Machine-learning estimates, not calculations

Compound  Method  Work of separation [J/m2]
Na₂HgO₂(001) (I4/mmm) on a zinc tin antimonide (100) (I-42d) substrate  ML-r²SCAN+rVV10  0.2